Within ML-r2SCAN meta-GGA, La4YTe5 (I4/m) is found to have a ρ(300 K) of 37.6 μΩ·cm.
Ag2Ca6GeMgSe4Te6 (P1) was studied in ML-r2SCAN+rVV10 (remark: without LO-TO splitting), where its highest optical phonon frequency at Γ equals 270 1/cm.
Within ML-r2SCAN+rVV10, the nickel germanide (210) (MnP structure)–iridium (001) interface (remark: this method failed a lab check) is found to have a work of separation of 3.86 J m-2.
Ca3Co4Mg6Ru2Si3 (Fd-3m) was studied in ML-r2SCAN meta-GGA, where its estimated energy band gap equals 0.00 eV.
Within ML-HSE06 hybrid DFT, Ge4Li2S9 (Imm2) is found to have an ε∞ of 4.82.
AsS7SeW2 (P212121) was studied in ML-r2SCAN+U, where its ΔEf equals -0.47 eV atom⁻¹.
Within ML-r2SCAN with HSE06 band edges, a native Co interstitial (Co(i)) in C6CoN6Y (P63/mmc) (remark: further charges may be stable) is found to have a (+/0) level relative to the valence band maximum of 3.33 eV.
Within ML-r2SCAN meta-GGA, Ni–Pd amorphous alloy (75 at.% Ni and 25 at.% Pd) (remark: a learned potential made the glass) is found to have a formation energy per atom of 0.19 eV atom⁻¹.